Compound & Symmetry & Theory & Electron effective mass [m_e] \\
\hline
Ca$_2$MnI$_6$ & R-3 & ML-r2SCAN+U+rVV10 & 1.90 \\
KTl2V3F12 & R-3m & ML-r2SCAN+U & 8.5 \\
C$_{10}$H$_{18}$O$_{10}$Ba & P-1 & ML-r2SCAN+rVV10 & 7.5 \\
CsWOBr$_4$ & C2 & ML-r²SCAN & 3.6 \\